MgSi4O9 in C2, monoclinic, Si_{Mg} defect by ML-r2SCAN with HSE06 band edges (remark: further charges may be stable) => transition level above valence band (+1/0) 4.51 eV
LaF3 (lanthanum fluoride) in P4/nmm, tetragonal, F_{i} defect by ML-hybrid DFT (HSE06) (remark: further charges may be stable) => transition level above valence band (+1/0) 0.73 eV
Ba3Si6O12N2 in R-3, rhombohedral, Cu_{O} defect by ML-DD-RSH-CAM (remark: further charges may be stable) => transition level above valence band (+1/0) 4.71 eV
ScVO4 (scandium vanadate) in I4_1/a, tetragonal, F_{O} defect by ML-r2SCAN with HSE06 band edges (remark: further charges may be stable) => transition level above valence band (+1/0) 2.51 eV